Mg2Au3Pt6 [P-62m]
functional: ML-r2SCAN
reflectance (633 nm): 63 %

Cu6Ag3B5 [Immm]
functional: ML-r2SCAN
reflectance (633 nm): 59 %

Rh4AgIn5 [P4/mmm]
functional: ML-r2SCAN
reflectance (633 nm): 54 %

Zn2Nb [P6/mmm]
functional: ML-r2SCAN
reflectance (633 nm): 54 %

Co7SbSi2 [I4/mmm]
functional: ML-r2SCAN
reflectance (633 nm): 57 %

Bi2SnBO9F2 [P-6m2]
functional: ML-r2SCAN
reflectance (633 nm): 8 %

Ag5Mg17Eu2Li8 [P31m]
functional: ML-r2SCAN
reflectance (633 nm): 78 %

Ag6Zn9La2Ba6 [Pma2]
functional: ML-r2SCAN
reflectance (633 nm): 65 %

Cu5AgZn2 [Pbam]
functional: ML-r2SCAN
reflectance (633 nm): 88 %

Co4YAg2Ge3 [P-4m2]
functional: ML-r2SCAN
reflectance (633 nm): 54 %

Cu24Al7Sb [Imm2]
functional: ML-r2SCAN
reflectance (633 nm): 70 %

In2Pt6N [Immm]
functional: ML-r2SCAN
reflectance (633 nm): 57 %

Bi2Cd [C2/m]
functional: ML-r2SCAN+rVV10
reflectance (633 nm): 75 %

Tl2Hg2Rh [P42/mnm]
functional: ML-r2SCAN
reflectance (633 nm): 58 %

Ga4AuPt2 [C2/m]
functional: ML-r2SCAN
reflectance (633 nm): 62 %

Ca2OBiN [P4/mmm]
functional: ML-r2SCAN
reflectance (633 nm): 44 %

Cd2Sc5Sb [I4/mcm]
functional: ML-r2SCAN
reflectance (633 nm): 50 %

InAuAgZr [F-43m]
functional: ML-r2SCAN
reflectance (633 nm): 49 %

CuHf2N [Cmcm]
functional: ML-r2SCAN
reflectance (633 nm): 56 %

U3Nb4CoSiC6 [P2/m]
functional: ML-r2SCAN
reflectance (633 nm): 52 %

LaPd5Sb [R-3]
functional: ML-r2SCAN
reflectance (633 nm): 54 %

Ga6Ag5Au3 [Immm]
functional: ML-r2SCAN
reflectance (633 nm): 77 %

Ga2Rh7Sr3 [R-3m]
functional: ML-r2SCAN
reflectance (633 nm): 67 %

Rh5NiSe8 [F-43m]
functional: ML-r2SCAN
reflectance (633 nm): 48 %